Machine-learning estimates, not calculations

Q: What does ML-estimated hybrid DFT (HSE06) give for vacancy-assisted diffusion of substitutional arsenic on silicon sites in 3C-SiC in F-43m, #216 (1- charge state)?
A: The migration barrier is 4.19 eV.